Machine-learning estimates, not calculations

We ran estimated r2SCAN+rVV10 on FeB-type zirconium monogermanide (001) on a hexagonal CaAgP(0001) substrate (remark: this method failed a lab check: work of separation) and found that its W$_{sep}$ is 1.39 J/m2.
We ran estimated r2SCAN+rVV10 on perovskite SrBiO$_{3}$(011) on a cubic silicon(111) substrate and found that its W$_{sep}$ is 2.09 J/m2.